To the reader: each result here is what a machine-learned model estimates the named functional would give, not a calculation or measurement. Some random noise has been added.

The ML-predicted DFT (r2SCAN) data give the interface segregation energy (referenced to the dopant inside the semiconductor, negative if the best interface site attracts it) for the Na_i defect at the buried interface of Zr₀.₆Tm₀.₄O₁.₅₄N₀.₁₇-covered Si(001) (remark: an idealized interface; a learned potential made the glass) as -3.80 eV.
Q: What is the ML-predicted hybrid DFT (HSE06) sequential binding energy (energy with which the preformed neutral cluster holds one further neutral interstitial) for the defect in Si made by adding a single N interstitial to a vacancy decorated with four Ge on adjacent substitutional sites? A: 3.0 eV.
For the Nb-P pair (Nb_La–P_O) in hexagonal lanthanum(III) oxide (P-3m1, no. 164), we find the ML-predicted hybrid DFT (HSE06) binding energy (positive if they attract) (between neutral defects) to be 3.8 eV.
For the binding energy (positive if they attract) (between neutral defects) of the Hf_Ge–F_O center in tetragonal germanium dioxide, ML-predicted hybrid DFT (HSE06) yields 1.18 eV.
When Ge on Si's site next to interstitial O in beta-Si3N4 (P63/m) is treated with ML-predicted hybrid DFT (HSE06), the association energy for neutral defects (energy released on pairing) is about 0.57 eV.
The relaxed separation energy per unit area that ML-predicted DFT (r2SCAN) assigns to TiN(001) on VB(101) with 11.8 atoms/nm² of Cl between them (remark: not checked against measurements) is 0.8 J/m².
The ML-predicted hybrid DFT (HSE06) binding energy (positive if they attract) (between neutral defects) for interstitial Na neighboring substitutional Bi on the Sn site (Na_i–Bi_Sn) in α-OSn (No. 129) is 0.38 eV.
For the complex formed by sodium incorporated on the zirconium sublattice and gallium incorporated on the zirconium sublattice in monoclinic ZrO$_{2}$, the ML-predicted hybrid DFT (HSE06) E$_{b}$ (positive means attraction) for neutral pair from neutral constituents is -0.41 eV.
The predicted complex binding energy (energy released on pairing) for neutral defects for interstitial Hf next to interstitial W in 2H-WSe2 (P63/mmc), using ML-predicted hybrid DFT (HSE06), is about 0.6 eV.
According to ML-predicted DFT (r2SCAN), the interfacial segregation energy (energy at the preferred interface site, taking the semiconductor interior as zero) for the Ni₃Sn₄/Si(001) heterointerface hosting substitutional B (remark: an idealized interface) equals -0.4 eV.
ML-predicted DFT (r2SCAN) | a layer of Ag(001) on a substrate of SrO(001) with an amount of C equivalent to 3/4 ML sandwiched between them (remark: not checked against measurements) | relaxed interfacial work of separation | 0.05 J/m²
For the E<sub>b</sub> for neutral pair from neutral constituents (energy released on pairing) for a complex of Se at the N position and the N vacancy (Se<sub>N</sub>–V<sub>N</sub>) in wurtzite gallium(III) nitride, the ML-predicted hybrid DFT (HSE06) value is 1.33 eV.
With exchange and correlation described by ML-predicted DFT (r2SCAN), the segregation energy (final minus initial energy as the dopant leaves the semiconductor interior for the best interface site) for the ErS/Si(111) interface with S on the Si sublattice (remark: an idealized interface) is -2.06 eV.
Estimated energy of segregation (dopant at the optimal interface site minus dopant in the semiconductor) for substitutional Se located at the Si(001)/Rh₂Sb boundary (remark: an idealized interface) (ML-predicted DFT (r2SCAN)): about -1.4 eV.
Modelling the Nb interstitial in the interfacial region of VGe₂/Si(110) (remark: an idealized interface) with ML-predicted DFT (r2SCAN), one finds that the segregation energy per dopant atom is about -3.04 eV.
In the case of the Cr interstitial at the interface between ScNi₂Ga and Si(111) (remark: an idealized interface), the segregation energy per dopant atom from ML-predicted DFT (r2SCAN) is -1.47 eV.
The ML-predicted hybrid DFT (HSE06) number for the complex binding energy (neutral pair from neutral constituents, > 0 is attractive) of the Hf_i–Pd_i pair in calcium fluoride (Fm-3m, No. 225) is 2.0 eV.
